Machine-learning estimates, not calculations

When a Ti-for-Si substitution paired with a Ni interstitial in 4H-carborundum is calculated with ML-predicted HSE06, the binding energy (positive if they attract) (Ti_Si(0) + Ni_i(-1) → Ti_Si–Ni_i(-1)) is 0.8 eV.

We ran ML-HSE06 on a Mg-for-Zn substitution paired with a Be interstitial in ZnTe (zinc telluride) and found that its binding energy (positive if they attract) (between neutral defects) is 0.16 eV.

We ran estimated HSE06 on an Al-for-Hf substitution paired with an I-for-O substitution in ferroelectric orthorhombic hafnium(IV) oxide and found that its binding energy (positive if they attract) (Al_Hf(-1) + I_O(+3) → Al_Hf–I_O(+2)) is 2.37 eV.

When As on O's site next to interstitial Na in α-quartz SiO2 [P3221] is calculated with ML-HSE06 (remark: shallow levels aren't counted), the transition level below conduction band (+2/+1) is 6.32 eV.